Estimates from a network trained on simulations.

Crystal & Theory & Interface energy [J/m²] \\
\hline
Si(110)–RhGa interface & ML-r2SCAN & 0.25 \\